U8Ge3SbSe4 in Cm
functional: ML-r2SCAN+rVV10
Young's modulus: 103 GPa

Zr4GaN3 in Cmcm
functional: ML-DFT (r2SCAN)
Young's modulus: 304 GPa

VCu3Ni6As6O26 in I-4
functional: ML-r2SCAN+U
Young's modulus: 148 GPa

Li9AlSi4Ni3Ge4B3 in P1
functional: ML-DFT (r2SCAN)
Young's modulus: 143 GPa